Crystal & Theory & Remark & Electron Schottky barrier [eV] \\
\hline
Cmcm Fe3Al2Si4(010) on P-6m2 GaSe(0001) & ML-r²SCAN+rVV10 with HSE06 band edges & this method failed a lab check & 0.39 \\
CuAl2-type FeSn2(110) on a cubic ZrO2(111) substrate & ML-r²SCAN+rVV10 with HSE06 band edges & this method failed a lab check & 1.26 \\
hexagonal LaGa2(10-12) on a monoclinic As2S3(010) substrate & ML-r²SCAN+rVV10 with HSE06 band edges & this method failed a lab check & 1.20 \\
tetragonal Ti5Te4(110) on an orthorhombic Au2O3(110) substrate & ML-r²SCAN+rVV10 with HSE06 band edges & this method failed a lab check & 1.08 \\
Cmc21 MoP2(111) on F-43m AlAs(100), fit 2 & ML-r²SCAN+rVV10 with HSE06 band edges & this method failed a lab check & 1.06 \\
hexagonal Hf5Al3N(10-10) on a rhombohedral RbErS2(0001) substrate & ML-r²SCAN+rVV10 with HSE06 band edges & this method failed a lab check; 4f levels left out & 2.99 \\
bcc Li(110) on a rhombohedral RbTbS2(10-14) substrate & ML-r²SCAN+rVV10 with HSE06 band edges & this method failed a lab check; 4f levels left out & 0.21 \\
hexagonal Pr(0001) on a tetragonal SrHCl(001) substrate & ML-r²SCAN+rVV10 with HSE06 band edges & this method failed a lab check; 4f levels left out & 0.75 \\
I4/mmm Pt2Si(112) on P-43m Cu3VS4(100) & ML-r²SCAN+rVV10 with HSE06 band edges & this method failed a lab check & 0.95 \\
Fm-3m Pt(111) on I-4 ZnAl2Se4(100) & ML-r²SCAN+rVV10 with HSE06 band edges & this method failed a lab check & 2.05 \\
tetragonal NbAs(001) on a rock-salt LiF(100) substrate, fit 2 & ML-r²SCAN+rVV10 with HSE06 band edges & this method failed a lab check & 4.51 \\
fcc Cu(100) on a zinc-blende ZnTe(100) substrate, fit 2 & ML-r²SCAN+rVV10 with HSE06 band edges & this method failed a lab check & 1.42 \\
cubic ThN(100) on a tetragonal Bi2O2Se(101) substrate & ML-r²SCAN+rVV10 with HSE06 band edges & this method failed a lab check & -0.77 \\
cubic YIr2(110) on a cubic GeTe(100) substrate & ML-r²SCAN+rVV10 with HSE06 band edges & this method failed a lab check & 0.45 \\
cubic ScSb(100) on a cubic GaP(110) substrate & ML-r²SCAN+rVV10 with HSE06 band edges & this method failed a lab check & 1.15 \\
WC-type MoP(0001) on a hexagonal AlN(11-20) substrate & ML-r²SCAN+rVV10 with HSE06 band edges & this method failed a lab check & 2.61 \\